Values estimated by a neural network for known or invented materials:

Calculations on nickel containing dissolved cadmium at 600 kelvin with ML-DFT-r2SCAN yield a free energy of segregation to grain boundaries of -0.73 eV.